Estimates, from a fitted model

For each compound: ML-estimated lattice thermal conductivity [W/m·K]; ML-estimated microhardness [GPa]; ML-estimated formation enthalpy [eV/atom]; ML-estimated Debye temperature Θ_D [K]
RuGe0.29Sb2Te0.71 is 1.65, 4.47, -0.29, 255
AuAlSe2 is 0.86, 1.91, -0.62, 179
GeBi3SbS7 is 0.71, 1.33, -0.34, 207
AuFeSe2 is 2.29, 1.23, -0.25, 177
RbBeP is 5.5, 3.87, -0.55, 351
Ag0.9Sb0.1 is 0.78, 2.13, -0.01, 193
LuInNi is 4.05, 4.47, -0.53, 238
CoO0.77Sb2.23 is 4.14, 5.3, -0.52, 283
R-3m Cu0.009Ag0.001Bi2Te2Se is 0.90, 1.03, -0.21, 162
Sr0.94Fe4Sb10.872Sn1.208 is 1.50, 4.13, -0.20, 281
CsTbBeSe3 is 1.43, 2.26, -1.64, 189
SrBiSeO is 1.19, 1.87, -1.72, 197
Pt0.99Rh0.01As2 is 19.0, 10.9, -0.61, 372
Ba2GeSe1.73Te2.27 is 0.63, 1.74, -1.37, 161
Mg3Ge2Sb8Te3S2 is 1.05, 2.07, -0.42, 207
Sr2MgSb2 is 1.35, 2.90, -1.03, 226